Surrogate-model predictions

[ML-r2SCAN+rVV10] Hf2N2S(01-11) [P-3m1] covered by Nb5Se4(110) [I4/m] (remark: this method failed a lab check: work of separation): work of separation (WoS) = 1.5 J/m²
[ML-r2SCAN+rVV10] ZnS(110) [F-43m] covered by Rb2Se(110) [Fm-3m]: work of separation (WoS) = 0.6 J/m²
[ML-r2SCAN+rVV10] Zr3Al3C5(0001) [P6_3/mmc] covered by Ag(100) [Fm-3m]: work of separation (WoS) = 2.39 J/m²
[ML-r2SCAN+rVV10] Pt3Sn(111) coating on Si-terminated RuSi(111) (remark: this method has passed no lab check, and failed one on pairs that react): interfacial cleavage energy = 3.26 J/m²